Estimates, from a fitted model

# ML-estimated volume per atom [Å³/atom]; ML-estimated formation enthalpy [eV/atom]
BaSiSnO5 [C2/c]: 13.99 -2.84
Na₃ZnCAsO₇: 12.53 -1.88
Si₀.₇₅Sn₀.₂₅: 23.0 0.03
MgPbO3: 12.03 -1.82
SnBi₅H₅Cl₃O [P2₁/c, #14]: 21.3 -0.45
Zn₅Ge₂: 17.31 -0.01
EuGa₃(BiO₃)₄: 14.25 -1.95
EuAg₅SC₄N₂O₇: 14.82 -0.93
As2CCl2H12O11Sr: 11.34 -1.26
Mn2Si2O7N9H15: 9.17 -0.80
ZnH3C5I2Br2N: 20.3 -0.16
Na₀.₉₆In₀.₄Sn₁.₆O₄: 12.39 -1.95
Ti0.182Zr0.818SiO4: 10.81 -3.43
Na₂Y₂B₂SeO₁₀: 11.98 -2.66
Ba₂CuAg₂(SeO)₂: 19.95 -1.47
Nb₀.₀₄W₀.₉₆N₃: 13.51 0.01
K₃NaPb₂O₆: 16.00 -1.45
Sr₄.₄Ba₀.₆B₃BrO₉ [C222₁, #20]: 15.12 -3.08
Rb5Li9SeO10: 14.03 -1.83
CdInPS: 25.2 -0.55
Zr₃Ta₂Te₁₁: 28.7 -0.73
Ge2RhSc: 16.57 -0.82
BaBeP₂H₂O₈ [P2₁/c, #14]: 11.43 -2.61
WH9Nb3O4F2: 9.33 -1.23